Predictions of a model fitted to DFT for known or invented materials.

Q: What does ML-DFT (r2SCAN) give for La8Ge10C8O13 (space group P-3m1, #164)?
A: The static dielectric constant is 18.0.

Task: estimate the ML-DFT (r2SCAN) result for CsPaV2Mo2O14 (space group P-1, #2).
Answer: static dielectric constant 12.0

Task: estimate the ML-r2SCANh result for AlAgO2 (space group R-3m, #166).
Answer: static dielectric constant 9.5

Task: estimate the ML-DFT (r2SCAN) result for CuScCr4S8 (space group F-43m).
Answer: static dielectric constant 12.4

Task: estimate the ML-DFT (r2SCAN) result for Sb3RhO6 (space group R3m).
Answer: static dielectric constant 16.3

Task: estimate the ML-DFT (r2SCAN) result for RbPO2F2 (space group Pnma).
Answer: static dielectric constant 4.38

Task: estimate the ML-PBEsol+U result for FeBO3 (space group P4/nmm).
Answer: static dielectric constant 14.6

Q: What does ML-r2SCANh give for AgSbS2 (space group R3m, #160)?
A: The static dielectric constant is 48.2.

Task: estimate the ML-DFT (r2SCAN) result for Zn4P6N12S (space group I-4m2, #119).
Answer: static dielectric constant 8.4

Q: What does ML-DFT (r2SCAN) give for Co2CdSnSe4 (space group I-4)?
A: The static dielectric constant is 14.5.

Q: What does ML-r2SCAN and HSE06 give for CoSm2TeO6 (space group P21/c)?
A: The static dielectric constant is 17.7.

Q: What does ML-DFT (r2SCAN) give for BaNb4NiN8 (space group P-1, #2)?
A: The static dielectric constant is 23.9.

Q: What does ML-r2SCAN+U and HSE06 give for Fe6O5F7 (space group C2, #5)?
A: The static dielectric constant is 14.9.

Task: estimate the ML-PBEsol+U result for La2Cu2O5 (space group Pbam, #55).
Answer: static dielectric constant 29.3

Q: What does ML-hybrid DFT (HSE06) give for Bi2MnTiO6 (space group R3, #146)?
A: The static dielectric constant is 45.1.

Q: What does ML-r2SCAN+U and HSE06 give for ZnCoO3 (space group P-1)?
A: The static dielectric constant is 14.6.

Q: What does ML-r2SCAN and HSE06 give for Ba2MgIrO6 (space group Fm-3m)?
A: The static dielectric constant is 18.4.

Task: estimate the ML-r2SCAN and r2SCAN+rVV10 result for ordered Ba0.5625Sr0.1875Ca0.25Te (space group Cmmm, #65).
Answer: static dielectric constant 11.4

Q: What does ML-DFT (r2SCAN) give for Fe3Bi5O12 (space group I-43m, #217)?
A: The static dielectric constant is 24.1.

Q: What does ML-DFT (r2SCAN) give for YRhO3 (space group Pnma, #62)?
A: The static dielectric constant is 17.5.

Q: What does ML-DFT (r2SCAN) give for Y3Si2As8WAu3 (space group P-1, #2)?
A: The static dielectric constant is 25.8.

Q: What does ML-r2SCAN+rVV10 give for CaS2 (space group I4/mcm)?
A: The static dielectric constant is 10.3.

Q: What does ML-DFT (r2SCAN) give for SmGd2O4Br (space group P4/mmm, #123)?
A: The static dielectric constant is 16.6.

Q: What does ML-r2SCAN+U and HSE06 give for Si6Ni2SnO15 (space group C2, #5)?
A: The static dielectric constant is 10.4.

Task: estimate the ML-DFT (r2SCAN) result for Mg3BeS4 (space group P-43m, #215).
Answer: static dielectric constant 6.7

Task: estimate the ML-r2SCAN+rVV10 result for N2O5 (space group P21/m).
Answer: static dielectric constant 5.14

Task: estimate the ML-DFT (r2SCAN) result for Ca3Sc2Si3O12 garnet.
Answer: static dielectric constant 10.7

Q: What does ML-DFT (r2SCAN) give for PrEr3S6 (space group P21/m, #11)?
A: The static dielectric constant is 15.4.

Task: estimate the ML-r2SCAN+U and HSE06 result for Mn3NbVH2O10 (space group P-1, #2).
Answer: static dielectric constant 16.5

Q: What does ML-r2SCAN+D4 give for Mn3BeZn4I16 (space group Cm, #8)?
A: The static dielectric constant is 7.0.

Q: What does ML-hybrid DFT (HSE06) give for Sr2CaCu3Ni6O12 (space group P-1, #2)?
A: The static dielectric constant is 12.6.

Task: estimate the ML-r2SCAN and HSE06 result for Ba9V3Zn7F44 (space group P-4m2, #115).
Answer: static dielectric constant 11.6